# Surrogate-model predictions

cubic BaInSiSn [F-43m]; ML-r²SCAN; 700–1350 nm absorption cross section per volume of a sphere in water in the small-particle limit: 4.15 μm²/μm³
tetragonal Bi4Ca2In3Sb4Tl2 [I-4m2]; ML-r2SCAN+rVV10; 700–1350 nm absorption cross section per volume of a sphere in water in the small-particle limit: 3.73 μm²/μm³
cubic HfRh2Y [Fm-3m]; ML-r²SCAN; 700–1350 nm absorption cross section per volume of a sphere in water in the small-particle limit: 7.66 μm²/μm³
tetragonal BiSeU [P4/nmm]; ML-r2SCAN+rVV10; 700–1350 nm absorption cross section per volume of a sphere in water in the small-particle limit: 7.02 μm²/μm³
Al2RuGa3 [Cmcm]; ML-r²SCAN; 700–1350 nm absorption cross section per volume of a sphere in water in the small-particle limit: 4.63 μm²/μm³
Cr2Mo5C5 [C2/m]; ML-r²SCAN; 700–1350 nm absorption cross section per volume of a sphere in water in the small-particle limit: 3.80 μm²/μm³
tetragonal CoPtZr [I4mm]; ML-r²SCAN; 700–1350 nm absorption cross section per volume of a sphere in water in the small-particle limit: 4.06 μm²/μm³
trigonal Au4La2SbTi [P-3m1]; ML-r²SCAN; 700–1350 nm absorption cross section per volume of a sphere in water in the small-particle limit: 5.69 μm²/μm³